| compound | space group | case | theory | remark | ionisation energy [eV] |
|---|---|---|---|---|---|
| Ag5(AsO4)Se(100) surface | P4/nmm | from the bulk band edges | ML-HSE | - | 5.7 |
| Cs2NaAl3F12(0001) surface | R-3m | from the bulk band edges | ML-r²SCAN | - | 7.2 |
| calcium selenite(10-1) surface | P21/c | from the bulk band edges | ML-r²SCAN | - | 6.6 |
| aluminum phosphate(401) surface | C2221 | from the bulk band edges | ML-r²SCAN | - | 9.2 |
| AgCrSnS3(112) surface | Cmcm | from the bulk band edges | ML-r²SCAN+rVV10 | - | 5.3 |
| manganese ferrite(001) surface | I41/a | from the bulk band edges | ML-HSE | - | 5.9 |
| BaHo2S4 | Pnma | (001) surface, from the bulk band edges | ML-r²SCAN | 4f levels left out | 5.8 |
| PrCuSe2(20-1) surface | P21/c | from the bulk band edges | ML-HSE | 4f levels left out | 5.2 |
| NaV2Mo2O10H3(001) surface | C2/m | from the bulk band edges | ML-r²SCAN+U | - | 5.0 |
| Cs4Te2Se3S(-111) surface | P1 | from the bulk band edges | ML-r²SCAN+rVV10 | - | 3.9 |
| Nb3Ga2B6SbO22(31-2) surface | C2/m | from the bulk band edges | ML-HSE | - | 8.8 |
| CsSn2Cl5(101) surface | I4/mcm | from the bulk band edges | ML-HSE | - | 6.8 |
| Al10Si2O19(10-1) surface | Pm | from the bulk band edges | ML-HSE | - | 8.5 |
| MgMo2O4(001) surface | I-4m2 | from the bulk band edges | ML-r²SCAN | - | 4.5 |
| LaTa3O9(100) surface | C2/m | from the bulk band edges | ML-HSE | - | 7.6 |
| aluminum chloride(110) surface | C2/m | from the bulk band edges | ML-HSE | - | 9.9 |
| Ba4Y2O7(001) surface | P21/c | from the bulk band edges | ML-HSE | - | 4.4 |
| Fr2CrF5(103) surface | P4/mmm | from the bulk band edges | ML-r²SCAN+U | - | 5.5 |
| Sn2TeSe(010) surface | Pmc21 | from the bulk band edges | ML-r²SCAN+rVV10 | - | 4.4 |
| TlCd2F5(011) surface | Cmcm | from the bulk band edges | ML-r²SCAN+U | - | 7.0 |
| strontium metaantimonate(10-11) surface | P-31m | from the bulk band edges | ML-r²SCAN | - | 7.9 |
| CaSn(CO3)2 | P21 | (201) surface, from the bulk band edges | ML-HSE | - | 6.8 |
| USe2O7 | P-1 | (011) surface, from the bulk band edges | ML-r²SCAN | - | 8.1 |
| SrCu2O2(001) surface | Pnma | from the bulk band edges | ML-r²SCAN | - | 3.8 |